Machine-learning estimates, not calculations

- trigonal Mg3Sb2 (0001) deposited on rhombohedral Al2O3 (01-12): ML-r2SCAN+rVV10 work of separation W_sep 1.05 J m-2
- orthorhombic ZrPtGe (001) deposited on NaCl-type TbAs (100): ML-r2SCAN+rVV10 work of separation W_sep 1.87 J m-2
- face-centered cubic Pd (110) deposited on tetragonal BaTe2 (101): ML-r2SCAN+rVV10 (remark: this method failed a lab check: work of separation) work of separation W_sep 2.36 J m-2
- cubic YH2 (110) deposited on body-centered cubic V (111): ML-r2SCAN+rVV10 work of separation W_sep 2.62 J m-2
- P6/mmm NbAu2(11-20) on C2/m CuAl(10-1): ML-r2SCAN+rVV10 work of separation W_sep 3.14 J m-2
- antifluorite Ir2P (111) deposited on hexagonal BN (0001): ML-r2SCAN+rVV10 (remark: this method failed a lab check: work of separation) work of separation W_sep 0.3 J m-2
- tetragonal Si3Ge (112) [diamond structure (110)] deposited on orthorhombic LaAsTe (001): ML-r2SCAN+rVV10 work of separation W_sep 1.16 J m-2
- MgCu2-type HfMo2 (111) deposited on trigonal TiS2 (0001): ML-r2SCAN+rVV10 (remark: this method failed a lab check: work of separation) work of separation W_sep 3 J m-2